Rough figures, taken from calculations and perturbed at random.

The change in band lineup (Al0.25Ga0.75N minus GaN) obtained with approximate r2SCAN for B in place of Al or Ga at the interface of Al0.25Ga0.75N on GaN(0001) (2.85×10¹⁴ per cm²) is about -0.01 eV.
System: the B-on-Si substitution with 6 Ti and 1 Si neighbours in the film of the a-Ti0.50Si0.50-on-Si contact (site 10, sample 17); functional: approximate HSE06 with spin–orbit coupling; n-SBH change: 0.04 eV.
What does approximate PBE0 give for the E_bind for N_O^•••• + v_La′′′ ⇌ (N_O–v_La)^• (positive if bound) of the N_O–v_La pair in hexagonal lanthanum oxide (remark: N_O(+4) may not be converged)? 3.04 eV.
[approximate HSE06] The E_bind for neutral defects (positive if bound) for the C_N–C_N pair in sinoite (disilicon dinitride oxide) is 0.12 eV.
Property: n-SBH change; system: a-Ti0.33(Si,Ge)0.67/Si0.5Ge0.5 contact sample no. 3 with P_Ge at film site no. 3 (4 Ti + 2 Si coordination); approximate HSE06 with spin–orbit coupling value: about -0.3 eV.
Approximate r2SCAN | interstitial P diffusion in θ-alumina (q=-1) (remark: The lowest form's or the saddle's largest moves, in the smaller cell and then in HSE06, add up to over 0.8 Å, so HSE06's value is less sure) | upper-bound migration barrier for 2D percolation within the (2 0 -1) plane | 3.66 eV
Approximate r2SCAN (VASP, relaxed) | P substituting for Ge in the film of an amorphous Ti0.50(Si,Ge)0.50 contact on Si0.5Ge0.5 (site 1, 4 Ti and 2 Ge neighbors, sample 24) | n-SBH change | about 0.05 eV
For reference, the approximate r2SCAN E(d = 3.85 Å) − E(nearest pair) for q = 0 (lowest found) for the B_Si–Bi_Si pair in silicon is 0.52 eV.
